Surrogate-model predictions

When Pnma YCuS2(001) on P-3m1 La2O2S(0001) is calculated with ML-r2SCAN+rVV10, the work of separation is 0.62 J/m².